Crystal  Space group  Method  Estimated energy gap [eV]
GeB4S7  Pmn21, no. 31  ML-DD-RSH-CAM with spin-orbit coupling  3.3
CuGaCr4B8  F-43m, no. 216  ML-HSE06 hybrid DFT  0.0
PtBrCl3  P1, no. 1  ML-HSE06 hybrid DFT  2.3
K2AgP2O7  Cc  ML-HSE06 hybrid DFT  2.1
K2Mg3F8  C2/m, no. 12  ML-HSE06 hybrid DFT  8.7
LuZr2H5Pd4  Immm, no. 71  ML-HSE06 hybrid DFT  0.0
Li4FeF8  C2/m, no. 12  ML-HSE06 hybrid DFT  2.8
WPN3  P-6m2  ML-HSE06 hybrid DFT  1.5
Zn3Ga6Hg12Se16  Pbam, no. 55  ML-HSE06 hybrid DFT  0.5
RbTl7U2O10  Cm  ML-G0W0 with spin-orbit coupling  3.0
CaYAuSe3  Cmcm  an ML model of an optimally tuned hybrid with spin-orbit coupling  2.2
BaMgCr2O8  P-3m1, no. 164  ML-HSE06 hybrid DFT  4.1
Lu7CuO11  R3, no. 146  ML-GW (G0W0 from r2SCAN)  3.3
IrAg2Zn8  Immm  ML-HSE06 hybrid DFT  0.0
Ba2Al2P2Rh2O13  P21/c, no. 14  ML-HSE06 with spin-orbit coupling  3.6
Fr2LiScF6  Fm-3m, no. 225  ML-HSE06 hybrid DFT  8.9
RbMg2Ta3V4O20  P1, no. 1  ML-HSE06 hybrid DFT  4.1
Li2Ge14BRhN18  P42/mnm, no. 136  ML-HSE06 hybrid DFT  2.4
K3Rb4NaZn4Pb4  C2/c, no. 15  ML-HSE06 hybrid DFT  0.5
KNaGa2Ti4O12  P-1, no. 2  ML-HSE06 hybrid DFT  4.9
Ba2Hf4Cu11Sb3As4  P4/mmm, no. 123  ML-HSE06 hybrid DFT  0.0
Li4Al3Rh9  Imm2  ML-HSE06 hybrid DFT  0.0
orthorhombic potassium thioantimonate  -  ML-HSE06 hybrid DFT  3.3
Sr3SnH2  Cmcm  ML-HSE06 hybrid DFT  0.7